formula; symmetry; method; remark; result
amorphous Ag38Ge19Te43; -; ML-r2SCAN+rVV10; a learned potential made the glass; density (d) 6.88 g cm⁻³
Tl3AgB4S8; P-1; ML-optB86b-vdW; -; estimated E_gap 1.88 eV
SrGeO3/SrSnO3 on SrTiO3(001); -; an ML model of a dielectric-dependent hybrid + spin-orbit coupling; this method failed a lab check; Ec(SrSnO3) - Ec(SrGeO3) 1.75 eV
monolayer TiS3 on RuAl(110); -; ML-r2SCAN+rVV10; -; Wad (unrelaxed) 3.17 J/m^2